Machine-learning estimates, not calculations

cubic In2O3, Ge–Cu defect pair (Ge_{In}–Cu_{i}); estimated hybrid DFT (HSE06) (remark: shallow levels aren't counted); charge-state transition level (+2/+3) referenced to the VBM: 1.11 eV
baddeleyite (ZrO2), Cl–Nb defect pair (Cl_{O}–Nb_{Zr}); ML-hybrid DFT (HSE06) (remark: shallow levels aren't counted); charge-state transition level (-1/0) referenced to the VBM: 4.93 eV
4H-SiC, Be–N defect pair (Be_{C}–N_{i}); estimated hybrid DFT (HSE06) (remark: shallow levels aren't counted); charge-state transition level (+1/+3) referenced to the VBM: 0.42 eV
CuAu-type InGaAs2, Ca–In defect pair (Ca_{In}–In_{As}), atomically ordered alloy; surrogate hybrid DFT (HSE06) (remark: shallow levels aren't counted); charge-state transition level (0/+1) referenced to the VBM: 0.13 eV